Learned estimates of DFT results for possibly hypothetical materials (not first-principles results)

[ML-r²SCAN] YZn₃(112̄4) slab (P6₃/mmc): workfunction = 3.8 eV
[ML-HSE06] LaTm₃Zr₂O₁₀(010) slab (Pc), from the bulk band edges (remark: 4f levels left out): valence band maximum below the vacuum level = 6.8 eV
[ML-r²SCAN+rVV10 with HSE06 band edges] P-3m1 TiTe2(0001) on Pbcn CaB2O4(001) (remark: this method failed a lab check): φBn = 4.7 eV
[ML-r²SCAN+rVV10 with HSE06 band edges] Bi₃Se₄(0001)/RbI(100) stack, coincidence cell 2 (remark: this method failed a lab check): φBn = 3.2 eV
[ML-r²SCAN] Rh₈Al₇YO₂₄ (P1̄): compression modulus = 240 GPa
[ML-r²SCAN on a learned potential's paths] Ba3ScN3 (C2/m), N migration by the interstitial mechanism, path: the easiest: migration energy = 1.1 eV
[ML-r²SCAN] ThCr2Si2-type LaPd₂As₂: compression modulus = 111 GPa
[ML-r²SCAN] MoLa on amorphous ZrO2 (remark: a learned potential made the glass): work of adhesion Wad for rigid separation = 3.3 J/m^2